Surrogate-model predictions

{"compound": "zinc-blende CdTe", "system": "P on Cd's site next to Si on Te's site", "method": "ML-predicted HSE06", "remark": "shallow levels aren't counted", "position of the +1/-1 level above the VBM [eV]": 0.56}
{"compound": "monoclinic HfO2", "space_group": "P21/c", "system": "nearest-neighbour configuration of the P_Hf substitutional defect and Hf substituting for O", "method": "ML-estimated HSE06", "remark": "shallow levels aren't counted", "CBM-referenced depth of ε(+5/+3) [eV]": 3.02}
{"compound": "crystalline InGaZnO4, with Ga and Zn ordered in rows", "system": "Nb on In's site next to interstitial Mn", "method": "ML-predicted HSE06", "remark": "shallow levels aren't counted", "transition level below conduction band (+3/+2) [eV]": 0.9}
{"compound": "zinc-blende BN", "system": "Be in place of one B atom paired with La in place of one B atom", "method": "estimated HSE06", "remark": "shallow levels aren't counted", "ε(+1/0) referenced to the valence band edge [eV]": 0.79}